ML-r2SCAN+U predicts that the (0001) face of RuGeO₃ [R-3c, no. 167] (from the bulk band edges) has an ionization energy of 5.28 eV. ML-r2SCAN+rVV10 gives a-Sn₂₁Se₇₉ (at.%) (remark: a learned potential made the glass) a dens. of 4.66 g/cm3. ML-r2SCAN predicts that a-GeO₂–SiO₂–Al₂O₃ (63.8 mol% GeO₂, 29.8 mol% SiO₂, 6.4 mol% Al₂O₃) (remark: a learned potential made the glass) has a dielectric constant κ (static) of 5.22. ML-RPBE predicts that the (112) surface of Au5Sn2 [P4/mmm] has an E_ads of CO (RPBE) of -0.12 eV. ML-r2SCAN predicts that a neutral Au vacancy (V_Au) in NiAuIn₄ [Amm2, no. 38] (Au-rich regime) has a ΔEf of 0.82 eV. ML-HSE06 with spin–orbit coupling gives the interface of GaAs with GaSb₀.₀₆₂₅As₀.₉₃₇₅, pseudomorphic on In₀.₃₇₅Al₀.₆₂₅P(001) (remark: this method failed a lab check) a valence band offset (GaAs relative to GaAs₀.₉₃₇₅Sb₀.₀₆₂₅) of -0.13 eV. ML-HSE06 with spin–orbit coupling gives the interface of AlAs with Al₀.₅₆₂₅In₀.₄₃₇₅As, pseudomorphic on GaAs₀.₉₃₇₅P₀.₀₆₂₅(110) (remark: this method failed a lab check) a conduction band offset (In₀.₄₃₇₅Al₀.₅₆₂₅As relative to AlAs) of -0.03 eV. ML-r2SCAN gives ScRhAs [P-62m] a bulk modulus K of 157 GPa. ML-r2SCAN gives amorphous Si83Ti17 oxynitride with 35% N (remark: a learned potential made the glass) an energy of formation (E_form) of -2.20 eV per atom. ML-r2SCANh predicts that K₄FeTe₃ [P2₁/m, no. 11] (remark: without LO-TO splitting) has a maximum zone-center phonon frequency (no LO-TO splitting) of 221 1/cm. ML-HSE06 gives a-Si₀.₈₈Y₀.₀₉Sc₀.₀₃O₁.₀₁N₀.₆₂ (remark: a learned potential made the glass) a predicted Eg including tail states of 4.41 eV. ML-r2SCAN predicts that BaNbSbO₆ [P2/m, no. 10] (at a temperature of 300 K) has a κ_lat without phonon-isotope scattering of 3.13 W/m-K. ML-r2SCAN+rVV10 predicts that the (110) face of ordered Mg₂.₅Hg₀.₅Ga [I4/mcm, no. 140] has an electron work function of 3.84 eV. ML-HSE06 gives AcHfBe₂Nb₂O₁₃ [C2, no. 5] a predicted band gap of 1.78 eV. ML-r2SCAN+rVV10 gives the Mo(110)/ScPO₄(100) interface (remark: this method failed a lab check) a work of interfacial separation per unit area of 1.06 J/m². ML-r2SCAN predicts that Pd₂GaBa [Pmc2₁, no. 26] has a shear modulus G of 20.4 GPa.